Estimated by a model fitted to DFT

| crystal | symmetry | case | theory | migration barrier [eV] |
|---|---|---|---|---|
| α-quartz germanium(IV) oxide | P3_121 | hydrogen hopping between interstitial positions, q = -1 | estimated DFT (r2SCAN) | 0.56 |
| Al2O3 | R-3c | Sb migration by the interstitial mechanism, corundum, charge +3 | ML-hybrid DFT (HSE06) | 2.98 |
| garnet Y3Al5O12 | Ia-3d | lanthanum hopping between interstitial positions, q = +3 | ML-hybrid DFT (HSE06) | 1.66 |
| InP | F-43m | vanadium migration by the interstitial mechanism, zinc-blende, charge +3 | ML-estimated DFT (r2SCAN) | 1.41 |
| ZnSe | F-43m | Co migration by the interstitial mechanism, zinc-blende, charge +3 | surrogate DFT (r2SCAN) | 0.84 |
| rhombohedral lanthanum aluminium oxide | R-3c | germanium hopping between interstitial positions, q = +2 | estimated DFT (r2SCAN) | 1.46 |
| zircon-type hafnium(IV) silicate | I4_1/amd | tellurium hopping between interstitial positions, q = -2 | ML-estimated DFT (r2SCAN) | 0.59 |
| BeO | P63mc | Bi migration by the interstitial mechanism, wurtzite, charge +1 | ML-estimated DFT (r2SCAN) | 1.41 |
| bixbyite yttrium sesquioxide | Ia-3 | migration of the Se_O–V_O pair, q = 0 | ML-estimated DFT (r2SCAN) | 2.89 |
| CdTe | F-43m | Ge migration by the vacancy mechanism, zinc-blende, on Cd's site, paired with a vacancy of Cd, charge 0 | surrogate DFT (r2SCAN) | 1.86 |
| zinc-blende gallium monoarsenide | F-43m | rhenium hopping between interstitial positions, q = -1 | ML-predicted DFT (r2SCAN) | 1.13 |
| diamond-cubic germanium | Fd-3m | niobium hopping between interstitial positions, q = 0 | ML-DFT (r2SCAN) | 1.57 |
| diamond-cubic elemental silicon | Fd-3m | migration of the Mg_Si–V_Si pair, q = -1 | estimated hybrid DFT (HSE06) | 1.93 |
| fluorite-type calcium difluoride | Fm-3m | nitrogen hopping between interstitial positions, q = +3 | ML-estimated hybrid DFT (HSE06) | 0.96 |
| zinc-blende ZnTe | F-43m | strontium hopping between interstitial positions, q = +2 | ML-hybrid DFT (HSE06) | 1.19 |
| tetragonal strontium titanium trioxide | I4/mcm | aluminum hopping between interstitial positions, q = +3 | ML-estimated DFT (r2SCAN) | 1.04 |
| orthorhombic yttrium(III) fluoride | Pnma | sulfur hopping between interstitial positions, q = -2 | ML-estimated hybrid DFT (HSE06) | 0.97 |
| zinc-blende gallium(III) antimonide | F-43m | nickel hopping between interstitial positions, q = +1 | surrogate DFT (r2SCAN) | 0.24 |
| wurtzite aluminium nitride | P6_3mc | hafnium hopping between interstitial positions, q = 0 | surrogate DFT (r2SCAN) | 1.91 |
| monoclinic zirconium(IV) oxide | P2_1/c | antimony hopping between interstitial positions, q = +1 | surrogate DFT (r2SCAN) | 2.36 |
| β-trisilicon tetranitride | P6_3/m | migration of the C_N–V_N pair, q = -2 | ML-predicted hybrid DFT (HSE06) | 4.96 |